Estimated by a model fitted to DFT

Co2MnSn(100)/TiB(101) interface by estimated r2SCAN+rVV10 => W_sep 5.03 J m⁻²
Cu(110)/SnNb2O6(100) interface by estimated r2SCAN+rVV10 (remark: this method failed a lab check: work of separation) => W_sep 0.94 J m⁻²
ScPt(110)/ScPd3(100) interface by estimated r2SCAN+rVV10 => W_sep 3.3 J m⁻²
AlGaN2(110) [wurtzite (10-10)]/Ag2SeO4(001) interface by estimated r2SCAN+rVV10 => W_sep 2.09 J m⁻²